O6H5N5 (Cc) | ML-r²SCAN+rVV10 | shear modulus 8.9 GPa